Compound; Symmetry; Functional; Static permittivity
barium indium oxide; P4/mmm, No. 123; ML-DFT-r2SCAN; 29.1
BiAlTeO6; Pna21, No. 33; ML-r2SCAN and HSE06; 20.7
CrSi4O11; Pmc21, No. 26; ML-r2SCAN+U and HSE06; 4.59
CsAlSbH; R3m; ML-DFT-r2SCAN; 9.5
InAsO3; R-3, No. 148; ML-r2SCANh; 7.7
AgMnBi2O7; P-1, No. 2; ML-r2SCAN+U and HSE06; 30.0
Hf6Po2TeO18; P-3, No. 147; ML-r2SCAN and r2SCAN+rVV10; 36.0
GaSbSe; C2, No. 5; ML-r2SCAN+rVV10; 11.4
Ba2Zr3O8; P321; ML-DFT-r2SCAN; 17.8
BaRa3Sr2B4O12; C2/c; ML-r2SCAN0; 12.3
CuMg2InSe4; P-1, No. 2; ML-r2SCAN+rVV10; 9.1
BaLa2Cr2O7; I4/mmm, No. 139; ML-r2SCAN+U and HSE06; 22.0